Properties predicted by machine learning for materials that may not exist (not calculations).

Compound	Space group	Method	Remark	Predicted electronic band gap [eV]
PtAl4Ge5	R-3m	ML-r²SCAN	-	0.0
Mg2 Mo1 Ti3	No. 65	ML-r²SCAN	-	0.0
Cd2 Mg1 O6 Te1	No. 14	ML-SCAN	-	2.3
V2MoCo9	R3m	ML-r²SCAN	-	0.0
Sr6ZnGa2	P-62m	ML-r²SCAN	-	0.0
Ge1 In2 S4 Y3	No. 164	ML-r²SCAN	-	0.0
Au3 Fe4 Ni4 Pt1 Ta4	No. 166	ML-r²SCAN	-	0.0
CeRuNi4	P4/mmm	ML-r²SCAN	-	0.0
Fe1 H4 N3 O2 S2 Y7	No. 2	ML-r2SCAN+rVV10	-	0.5
Er6 Mo1 S2 Se4 Si2	No. 8	ML-r²SCAN	4f levels left out	0.0
Hf2 Re1 Zr1	No. 225	ML-r²SCAN	-	0.0
Cu8 Ga3 Ti5	No. 123	ML-PBEsol	-	0.0
Eu1 N3 W1	No. 12	ML-r2SCANh	-	1.0
LaScCo2Pb2	P1	ML-r²SCAN	-	0.0
Hf3 Mg2 Sr1	No. 63	ML-r²SCAN	-	0.0
Ag1 Hg2 O4 P1	No. 55	ML-r²SCAN	-	1.4